According to ML-r²SCAN+rVV10, SmB2As2I3F12 (Cm) has a m_h of 1.81 m_0.

At the ML-r²SCAN+U+rVV10 level, TlAgFe2Br8 (C2/m) shows a m_h of 3.6 m_0.

According to ML-r²SCAN, orthorhombic ordered Cs0.875Na0.25Li0.875O (C222_1) has a m_h of 9.6 m_0.

According to ML-r²SCAN, averaged at 300 K, over all directions, orthorhombic C4H2O3 (P2_12_12_1) has an average hole effective mass of 6.3 m_0.

At the ML-r²SCAN level, tetragonal ordered Rb0.8Na0.2F (I4/m) shows a m_h of 6.4 m_0.

At the ML-r²SCAN level, monoclinic Ra3IrO6 (C2/m) shows a m_h of 3.7 m_0.

According to ML-r²SCAN+rVV10, monoclinic TlO3 (C2/m) has a m_h of 3.05 m_0.

According to ML-r²SCAN, monoclinic La2CrVS6 (P2_1/c) has a m_h of 2.55 m_0.

According to ML-r²SCAN+rVV10, triclinic Cu2SnPS4F (P-1) has a m_h of 1.30 m_0.

At the ML-r²SCAN+rVV10 level, orthorhombic CsScUSe5 (Cmcm) shows a m_h of 2.18 m_0.

According to ML-r²SCAN, cubic Mn4P6SN12 (I-43m) has a m_h of 4.8 m_0.

According to ML-r²SCAN+rVV10, triclinic C10H16Br2Te2Mg (P-1) has a m_h of 4.1 m_0.

At the ML-r²SCAN level, scheelite-type silver perrhenate shows a m_h of 3.8 m_0.

At the ML-r²SCAN+rVV10 level, triclinic ordered Sb2Se0.75S2.25 (P-1) shows a m_h of 1.27 m_0.

At the ML-r²SCAN level, rhombohedral sodium niobate (R3c) shows a m_h of 3.24 m_0.

At the ML-r²SCAN level, K3Al4(PS4)2F9 (P21/m) shows a m_h of 3.11 m_0.